Surrogate-model predictions

tetragonal AgAuF4(110) on a B3 BeTe(110) substrate | estimated r2SCAN+rVV10 | interfacial work of separation: 0.8 J/m^2